Values estimated by a neural network for known or invented materials (not calculations):

We ran ML-r2SCAN+rVV10 with HSE06 band edges on an α-Ti3AlC2(0001) contact to orthorhombic Sr3Sn2O7(100) (remark: this method failed a lab check) and found that its Schottky barrier height for electrons is -0.27 eV. When P42/mnm Ti2N(110) on I-42d ZnSnAs2(110) is calculated with ML-r2SCAN+rVV10 with HSE06 band edges (remark: this method failed a lab check), the Schottky barrier height for electrons is 0.23 eV. When P63/mmc Zr(0001) on I-42m Ag2ZnSnS4(103) is calculated with ML-r2SCAN+rVV10 with HSE06 band edges (remark: this method failed a lab check), the Schottky barrier height for electrons is 0.36 eV. When a cubic TiW(110) [bcc (110)] contact to enargite-type Cu3PSe4(010) is calculated with ML-r2SCAN+rVV10 with HSE06 band edges (remark: this method failed a lab check), the Schottky barrier height for electrons is 0.62 eV.